Learned estimates of DFT results for possibly hypothetical materials (not calculations):

Fe19Sb12Mo3Ir [Pnnm] was studied in ML-r2SCAN, where its plasma frequency equals 1.9 eV.
Within ML-r2SCAN, Y₁₈CoIr₃Rh₈ [P2₁2₁2₁, no. 19] is found to have a plasma frequency of 1.7 eV.
Within ML-r2SCAN, Y₅AgAu₄ [P4/mmm, no. 123] is found to have a plasma frequency of 5.0 eV.
Zn₂Sr [P3̄m1, no. 164] was studied in ML-r2SCAN, where its plasma frequency equals 5.1 eV.